A fitted model's guesses for known or invented materials

## trigonal BaInIO₆ in P312
ML-r²SCAN results
remark: without LO-TO splitting
ω_max(Γ): 683 1/cm

## orthorhombic TlHCl₂ in Fddd
ML-r2SCANh results
remark: without LO-TO splitting
ω_max(Γ): 1802 1/cm

## Hf2Fe2Ge2C in C2/m
ML-r²SCAN results
remark: without LO-TO splitting
ω_max(Γ): 755 1/cm

## orthorhombic GaBTeO₂ in Pcca
ML-r²SCAN results
remark: without LO-TO splitting
ω_max(Γ): 1543 1/cm

## KGdBeF6 in P21/m
ML-r²SCAN results
remark: without LO-TO splitting
ω_max(Γ): 876 1/cm

## triclinic Rb₂KNi₂W₂S₈(AsS₄) in P1̄
ML-r2SCAN0 results
remark: without LO-TO splitting
ω_max(Γ): 522 1/cm

## triclinic GdTiV₆NO₅ in P1
ML-r²SCAN results
remark: without LO-TO splitting
ω_max(Γ): 670 1/cm

## RbK2Cu3P2 in R-3m
ML-r²SCAN results
remark: without LO-TO splitting
ω_max(Γ): 376 1/cm

## monoclinic BaHfGe₂O₇ in C2
ML-r²SCAN results
remark: without LO-TO splitting
ω_max(Γ): 881 1/cm

## cubic ScRh₂ intermetallic in Fd3̄m
ML-r²SCAN results
remark: without LO-TO splitting
ω_max(Γ): 305 1/cm

## monoclinic K₂Sb₄S₇ in C2/c
ML-r²SCAN results
remark: without LO-TO splitting
ω_max(Γ): 356 1/cm

## trigonal strontium tantalum vanadium oxide Sr₃Ta₂VO₉ in P3̄m1
ML-r2SCAN+U results
remark: without LO-TO splitting
ω_max(Γ): 840 1/cm